According to ML-DFT-r2SCAN, a (211) slab of Co2TaZn in Fm-3m has a work function φ of 4.15 eV.